Estimated by a model fitted to DFT

Within ML-estimated r2SCAN+rVV10, a tetragonal Hf<sub>2</sub>Ge(101)/orthorhombic RuAs<sub>2</sub>(010) junction (remark: this method failed a lab check: work of separation) is found to have a work of separation of 2.7 J/m². a trigonal Mg<sub>3</sub>Nb<sub>6</sub>O<sub>11</sub>(10-10)/rhombohedral LaCuO<sub>2</sub>(01-12) junction was studied in ML-estimated r2SCAN+rVV10, where its work of separation equals 1.9 J/m². a tetragonal TaO<sub>2</sub>(100)/tetragonal Mo<sub>2</sub>B(101) junction was studied in ML-estimated r2SCAN+rVV10, where its work of separation equals 2.5 J/m². Fm-3m Co2MnSn(111) on P63/mmc BaNiO3(10-10) was studied in ML-estimated r2SCAN+rVV10 (remark: this method failed a lab check: work of separation), where its work of separation equals 2.1 J/m². Within ML-estimated r2SCAN+rVV10, a tetragonal RbAlF<sub>4</sub>(100)/monoclinic MnPS<sub>3</sub>(001) junction is found to have a work of separation of 0.2 J/m². Within ML-estimated r2SCAN+rVV10, a hexagonal WC(11-20)/cubic TiIr<sub>3</sub>(100) junction is found to have a work of separation of 5.2 J/m². a cubic NdZn(111)/cubic LaMg<sub>2</sub>(100) junction was studied in ML-estimated r2SCAN+rVV10, where its work of separation equals 2.1 J/m². a tetragonal Cu<sub>2</sub>CdSiTe<sub>4</sub>(103)/orthorhombic LaYO<sub>3</sub>(110) junction was studied in ML-estimated r2SCAN+rVV10, where its work of separation equals 0.9 J/m². Within ML-estimated r2SCAN+rVV10, Al(001) bonded to BN(0001) (layered boron nitride structure) (remark: this method failed its lab check) is found to have a work of separation of 0.3 J/m². TiAl(101) bonded to C-ended WC(0001) (tungsten carbide type) was studied in ML-estimated r2SCAN+rVV10 (remark: this method has passed no lab check, and failed one on pairs that react), where its work of separation equals 7.8 J/m². Within ML-estimated r2SCAN+rVV10, a cubic PrMg<sub>2</sub>(111)/cubic Cs<sub>2</sub>PbCl<sub>6</sub>(100) junction (remark: this method failed a lab check: work of separation) is found to have a work of separation of 1 J/m². a cubic Ag(111)/orthorhombic Ga(111) junction was studied in ML-estimated r2SCAN+rVV10, where its work of separation equals 1.8 J/m². Fd-3m LaNi2(111) on Pm-3m YbIn(100) was studied in ML-estimated r2SCAN+rVV10, where its work of separation equals 2.4 J/m². Pm-3n V3Si(100) on F-43m BAs(100) was studied in ML-estimated r2SCAN+rVV10 (remark: this method failed a lab check: work of separation), where its work of separation equals 3.1 J/m². a cubic Cu(100)/cubic YH<sub>2</sub>(110) junction was studied in ML-estimated r2SCAN+rVV10, where its work of separation equals 1.9 J/m². Within ML-estimated r2SCAN+rVV10, a hexagonal Tm(0001)/tetragonal Ba<sub>2</sub>CaWO<sub>6</sub>(101) junction (remark: this method failed a lab check: work of separation) is found to have a work of separation of 2.2 J/m². a cubic Mg<sub>2</sub>Si(111)/cubic GaAs(111)A junction was studied in ML-estimated r2SCAN+rVV10, where its work of separation equals 1.1 J/m². a cubic BaNbO<sub>3</sub>(100)/cubic MgO(100) junction was studied in ML-estimated r2SCAN+rVV10 (remark: this method failed a lab check: work of separation), where its work of separation equals 2.1 J/m². Within ML-estimated r2SCAN+rVV10, a rhombohedral GaF<sub>3</sub>(10-14)/orthorhombic Ag<sub>2</sub>GeS<sub>3</sub>(110) junction is found to have a work of separation of 0.6 J/m². In(101) bonded to RhSi(001) (FeSi type) was studied in ML-estimated r2SCAN+rVV10 (remark: this method has passed no lab check, and failed one on pairs that react), where its work of separation equals 1.7 J/m². Within ML-estimated r2SCAN+rVV10, Fm-3m ThGe(100) on Fm-3m PbSe(110) (remark: this method failed a lab check: work of separation) is found to have a work of separation of 1.1 J/m². R-3m Ti5Al2C3(0001) on Pnma PtSi(101) was studied in ML-estimated r2SCAN+rVV10, where its work of separation equals 4.4 J/m². a monoclinic Sr<sub>2</sub>B<sub>2</sub>O<sub>5</sub>(001)/cubic ZnS(110) junction was studied in ML-estimated r2SCAN+rVV10, where its work of separation equals 1.1 J/m². Within ML-estimated r2SCAN+rVV10, a cubic Bi<sub>2</sub>Ir<sub>2</sub>O<sub>7</sub>(100)/cubic MgTe<sub>2</sub>(100) junction (remark: this method failed a lab check: work of separation) is found to have a work of separation of 0.9 J/m². Within ML-estimated r2SCAN+rVV10, a hexagonal YGa<sub>2</sub>(10-11)/cubic TmMg(100) junction is found to have a work of separation of 2.4 J/m². Within ML-estimated r2SCAN+rVV10, Pb(111) bonded to B-ended AlB<sub>2</sub>(0001) (aluminium diboride type) (remark: this method has passed no lab check, and failed one on pairs that react) is found to have a work of separation of 1.3 J/m². Within ML-estimated r2SCAN+rVV10, an orthorhombic ScGe(010)/cubic Si(110) junction (remark: this method failed a lab check: work of separation) is found to have a work of separation of 2 J/m². Within ML-estimated r2SCAN+rVV10, F-43m GaAs(100) on P-4m2 Si3Ge(110) [diamond structure (100)] is found to have a work of separation of 3.2 J/m². an orthorhombic CaCl<sub>2</sub>(010)/tetragonal Ba<sub>4</sub>Sb<sub>2</sub>O(101) junction was studied in ML-estimated r2SCAN+rVV10, where its work of separation equals 0.5 J/m². a cubic ScRh<sub>3</sub>(111)/tetragonal TaRu(110) junction was studied in ML-estimated r2SCAN+rVV10, where its work of separation equals 5.1 J/m². a cubic CaF<sub>2</sub>(110)/tetragonal MgH<sub>2</sub>(110) junction was studied in ML-estimated r2SCAN+rVV10, where its work of separation equals 0.7 J/m². a hexagonal YGa<sub>2</sub>(10-11)/tetragonal AgGaSe<sub>2</sub>(110) junction was studied in ML-estimated r2SCAN+rVV10 (remark: this method failed a lab check: work of separation), where its work of separation equals 1.3 J/m².